Calculated results with some random noise added

monoclinic HfO2, nearest-neighbor pair of a zirconium atom occupying a hafnium site and magnesium in place of one hafnium atom / approximate HSE06 (remark: the host may rearrange around Mg_Hf–Zr_Hf(+1); a lower state of Mg_Hf–Zr_Hf(+1) may be missing; the host may rearrange around Mg_Hf(+1)) / fixed-charge binding energy (q = +1): 0.1 eV
Hf0.5Zr0.5O2 in hafnia's polar orthorhombic form, with Hf and Zr in alternate (001) planes, Mg on Hf's site next to Sc on Hf's site / approximate HSE06 (remark: the host may rearrange around Mg_Hf–Sc_Hf(+1); the host may rearrange around Mg_Hf(+1); a lower state of Mg_Hf(+1) may be missing) / complex binding energy, Mg_Hf(+1) + Sc_Hf(0) → Mg_Hf–Sc_Hf(+1): 1.24 eV
monoclinic ZrO2 (P21/c), N_O-F_i complex / approximate HSE06 (remark: N_O–F_i(0) can rearrange into a lower defect; N_O–F_i can rearrange into a lower defect; the host may rearrange around F_i(0); F_i can rearrange into a lower defect) / binding energy (positive if they attract) (between neutral defects): 2.18 eV
α-Al2O3, C_O-F_O pair / approximate HSE06 (remark: C_O–F_O(+7) has rearranged away from the named sites; C_O–F_O(+7) may not be converged; C_O(+6) may not be converged) / binding energy when E_F lies at the valence band's top: -1.85 eV
diamond cubic Si (Fd-3m), complex of a Ge_Si substitution and an O_i interstitial / approximate HSE06 / equilibrium binding energy at the valence band's top: -0.44 eV
w-AlN, N_i-N_i complex / approximate HSE06 (remark: the host may rearrange around N_i–N_i(-4); N_i–N_i(-4) may not be converged) / pair binding energy at total charge -4: -0.26 eV
wurtzite GaN (P63mc), interstitial H directly beside the Cd_Ga substitutional defect / approximate HSE06 / binding energy for E_F pinned at the conduction band's bottom: 0.36 eV
4H-SiC, Ga on Si's site next to a vacancy of Si / approximate HSE06 (remark: Ga_Si–v_Si(0) can rearrange into a lower defect; Ga_Si–v_Si can rearrange into a lower defect; v_Si can rearrange into a lower defect) / stabilization energy of the pair in Ga_Si(0) + v_Si(0) → Ga_Si–v_Si(0): 0.42 eV
beta-Ga2O3, S occupying one O site paired with a single Ga vacancy at nearest-neighbour distance / approximate HSE06 (remark: S_O–v_Ga(+5) may not be converged; S_O–v_Ga can rearrange into a lower defect; S_O(+4) may not be converged; the host may rearrange around S_O(+4); v_Ga(+1) can rearrange into a lower defect; the host may rearrange around v_Ga(+1); v_Ga can rearrange into a lower defect) / pair binding energy at total charge +5: 7.27 eV
crystalline InGaZnO4, with Ga and Zn ordered in rows, Al_Zn-Sn_In pair / approximate HSE06 / binding energy (positive if they attract) (Al_Zn(+1) + Sn_In(+1) → Al_Zn–Sn_In(+2)): -0.19 eV
zircon, ZrSiO4, substitutional aluminum on the silicon sublattice paired with phosphorus in place of one silicon atom / approximate HSE06 / energy gain upon Al_Si(-1) + P_Si(+1) → Al_Si–P_Si(0): 0.8 eV
zinc-blende GaP, one Zn atom in place of a host Ga atom immediately neighbouring N occupying one P site / approximate HSE06 / charge-conserving binding energy for N_P(0) + Zn_Ga(-1) → N_P–Zn_Ga(-1): 0.64 eV